Approximate values: calculated results with some random noise added.

In the approximate HSE06 description of Si on Hf's site next to Y on Hf's site in HfO2 (Pca21), the E_bind for (Si_{Hf}–Y_{Hf})⁻¹ from Si_{Hf}⁰ + Y_{Hf}⁻¹ (positive if bound) is 0.4 eV.
The approximate HSE06 with spin–orbit coupling data give the valence band offset ΔE_v (positive if lower in ZnSe) for a HgMgS (62.5% Hg)/ZnSe heterostructure on GaAs(001) as -0.29 eV.
With exchange and correlation described by approximate r2SCAN+rVV10 with HSE06 band edges, the Φ_Bp for hcp Lu (10-10) on tetragonal BaAu₂O₄ (100) (remark: this method failed a lab check: a barrier's change between two metals on one substrate) is about 1.74 eV.
For Al on Si's site next to Sn on Si's site in α-quartz SiO2 (P3221), the E_bind for neutral pair from neutral constituents (positive if bound) expected from approximate HSE06 is 0.01 eV.
We report the approximate r2SCAN E_bind for (Si_{Hf}–Hᵢ)⁻¹ from Si_{Hf}⁰ + Hᵢ⁻¹ (positive if bound) for Si on Hf's site next to interstitial H in HfO2 (Pca21) as about 1.80 eV.
In the approximate r2SCAN description of C_As at the AlAs/GaAs(001) interface (1.56 × 10¹⁴ atoms per square centimeter), the E(solute at interface) − E(solute in bulk AlAs) is -0.16 eV.
For a substitutional P impurity at the N site next to a N interstitial in wurtzite gallium nitride (P6₃mc, hexagonal), the approximate HSE06 E_bind for neutral pair from neutral constituents (positive if bound) is about 0.67 eV.
For reference, the approximate HSE06 E_bind for neutral pair from neutral constituents (positive if bound) for H in an interstitial position next to O in an interstitial position in zinc-blende SiGe (ordered alloy phase) is about 0.38 eV.
Checked the approximate HSE06 migration energy (E_m) parallel to [0 1 0] for Mo migration by the interstitial mechanism in Al2O3 (C2/m, θ-phase, charge +2, unpaired electrons: 2) and got 0.33 eV.
